Machine-learning estimates, not calculations

ML-estimated r2SCAN+rVV10 gives a rhombohedral LiCoO2(10-14)/spinel Co3O4(100) junction an interface separation energy of 2.16 J m⁻².
ML-estimated r2SCAN+rVV10 predicts that a Ni(001) coating on Al2O3(100) (β-gallia structure) (remark: this method failed a lab check: a work of adhesion's change between two substrates) has a work of interfacial separation per unit area of 0.9 J m⁻².
ML-estimated r2SCAN+rVV10 predicts that a tetragonal CuAu(001)/cubic BP(110) junction (remark: this method failed a lab check: work of separation) has an interface separation energy of 2.49 J m⁻².
ML-estimated r2SCAN+rVV10 gives a Ba(110) coating on LaGaO3(100) (orthorhombic perovskite structure) (remark: this method failed a lab check: a work of adhesion's change between two substrates) a work of interfacial separation per unit area of 1.71 J m⁻².
ML-estimated r2SCAN+rVV10 gives a cubic FeNi3(100)/orthorhombic K2Se3(010) junction (remark: this method failed a lab check: work of separation) an interface separation energy of 2.63 J m⁻².
ML-estimated r2SCAN+rVV10 predicts that F-43m CdS(100) on F-43m CdSe(110) has an interface separation energy of 0.57 J m⁻².
ML-estimated r2SCAN+rVV10 gives a cubic ZrIr3(111)/tetragonal Mo5Ge3(110) junction an interface separation energy of 4.61 J m⁻².
ML-estimated r2SCAN+rVV10 predicts that P-3m1 MgBe2N2(0001) on R-3m B6P(0001) has an interface separation energy of 2.04 J m⁻².
ML-estimated r2SCAN+rVV10 predicts that a C15 ScNi2(111)/L10 MnPt(110) junction has an interface separation energy of 4.05 J m⁻².
ML-estimated r2SCAN+rVV10 gives a monoclinic MnPS3(001)/4H SiC(0001)A junction an interface separation energy of 1.58 J m⁻².
ML-estimated r2SCAN+rVV10 predicts that a cubic VN(100)/cubic BaF2(111) junction (remark: this method failed a lab check: work of separation) has an interface separation energy of 0.57 J m⁻².
ML-estimated r2SCAN+rVV10 gives a tetragonal FeNi(001)/tetragonal Ba3SiO5(112) junction (remark: this method failed a lab check: work of separation) an interface separation energy of 0.39 J m⁻².
ML-estimated r2SCAN+rVV10 gives a TiSi2(010) [Fddd]/hexagonal Ho(0001) junction an interface separation energy of 3.11 J m⁻².
ML-estimated r2SCAN+rVV10 gives an orthorhombic PbBi2S4(001)/cubic CsCl(100) junction an interface separation energy of 0.34 J m⁻².
ML-estimated r2SCAN+rVV10 predicts that a rhombohedral SnSb2Te4(0001)/cubic BeSe(111)A junction has an interface separation energy of 0.27 J m⁻².
ML-estimated r2SCAN+rVV10 predicts that Pnma Ir3Si4(100) on Pa-3 PtP2(100) (remark: this method failed a lab check: work of separation) has an interface separation energy of 2.73 J m⁻².